Estimates from a network trained on simulations for known or invented materials:

With ML-r2SCAN+rVV10, we obtain for Rb2Hg(CN)4 (Fd-3m) a hole mass of 9.4 m_e.

With ML-r2SCAN+rVV10, we obtain for C<sub>17</sub>H<sub>13</sub>NO<sub>3</sub> (P-1) a hole mass of 8.7 m_e.

Calculations on In<sub>12</sub>H<sub>10</sub>Cl<sub>2</sub>O<sub>3</sub> (P-1) with ML-r2SCAN+rVV10 yield a hole mass of 1.20 m_e.

With ML-r2SCAN+U, we obtain for LaYFeVO<sub>6</sub> (P2<sub>1</sub>) a hole mass of 6.1 m_e.

With ML-r2SCAN+rVV10, we obtain for BaAg<sub>2</sub>SiTe<sub>2</sub>S<sub>2</sub> (Fmm2) a hole mass of 0.44 m_e.

Calculations on RbCaCdBiBr<sub>2</sub>Cl<sub>6</sub> (P-1) with ML-r2SCAN+rVV10 yield a hole mass of 5.0 m_e.

With ML-r2SCAN+U, we obtain for Sr<sub>2</sub>MnHgS<sub>4</sub>O<sub>16</sub> (P-1) a hole mass of 11.8 m_e.

Calculations on Rb<sub>2</sub>MnSnTe<sub>4</sub> (I-42m) with ML-r2SCAN+rVV10 yield a hole mass of 1.42 m_e.

With ML-r2SCAN+U, we obtain for La<sub>4</sub>Ti<sub>4</sub>O<sub>12</sub>NF (F-43m) a hole mass of 3.9 m_e.

Calculations on FrAtCl<sub>2</sub> (R-3m) with ML-r2SCAN+rVV10 yield a hole mass of 1.98 m_e.

Calculations on Rb2ScBr2Cl2 (Cmce) with ML-r2SCAN+U+rVV10 yield a hole mass of 3.4 m_e.

With ML-r2SCAN+rVV10, we obtain for Pb<sub>24</sub>H<sub>30</sub>F<sub>4</sub>N<sub>4</sub>O<sub>2</sub> (P-1) a hole mass of 1.00 m_e.

Calculations on La<sub>2</sub>Bi<sub>4</sub>As<sub>2</sub>S<sub>15</sub> (P2<sub>1</sub>/m) with ML-r2SCAN+rVV10 yield a hole mass of 1.83 m_e.

With ML-r2SCAN, we obtain for MgAgTiS<sub>3</sub> (Cmcm) a hole mass of 3.22 m_e.

With ML-r2SCAN, we obtain for Y<sub>2</sub>In<sub>7</sub>GaN<sub>10</sub> (P6<sub>3</sub>mc) a hole mass of 1.75 m_e.

With ML-r2SCAN+U, we obtain for Rb<sub>2</sub>Mn<sub>3</sub>Co<sub>3</sub>AgO<sub>12</sub> (P1) a hole mass of 6.6 m_e.

Calculations on C24H22CoN8O4S2 (P-1) with ML-r2SCAN+rVV10 yield a hole mass of 17.7 m_e.

Calculations on LiAt·H2O (Pmma) with ML-r2SCAN+rVV10 yield a hole mass of 0.81 m_e.

With ML-r2SCAN, we obtain for SrB2O3(OH)2 (P31m) a hole mass of 3.6 m_e.

Calculations on RbNa<sub>3</sub>TeBr<sub>2</sub>O<sub>10</sub> (I-4) with ML-r2SCAN yield a hole mass of 17.2 m_e.

Calculations on TlSmMo<sub>2</sub>O<sub>8</sub> (Pbcn) with ML-r2SCAN yield a hole mass of 2.99 m_e.

Calculations on CaMgAsI (R-3m) with ML-r2SCAN+rVV10 yield a hole mass of 1.22 m_e.

Calculations on Cs<sub>3</sub>SnS<sub>3</sub> (C2/m) with ML-r2SCAN+rVV10 yield a hole mass of 1.47 m_e.

Calculations on CsTlZnCl4 (I4/mmm) with ML-r2SCAN yield a hole mass of 1.55 m_e.